A fitted model's guesses for real and hypothetical materials

Calculations on InBi(BO3)2 in P-6, hexagonal with ML-DFT-HSE06 yield a n of 1.94.

Calculations on Y2MoGeO8 in I-4, tetragonal with ML-DFT-HSE06 yield a n of 2.03.

With ML-r2SCAN+U and HSE06, we obtain for Y2MnTiO6 in P21/c, monoclinic a n of 2.15.

With ML-DFT-HSE06, we obtain for Sr5Y8Mn4O21 in I4/m a n of 1.94.

Calculations on Bi3ScO6 in P21/c, monoclinic with ML-r2SCANh, of the electrons alone, at long wavelengths yield a n of 2.45.

Calculations on ekanite (Ca2ThSi8O20) with ML-DFT-r2SCAN yield a n of 1.617.

With ML-DFT-r2SCAN, we obtain for Ba2B2O5 (barium pyroborate) in P-1, triclinic a n of 1.69.

With ML-DFT-r2SCAN, we obtain for Sr2ZrO4 in Pbam a n of 1.95.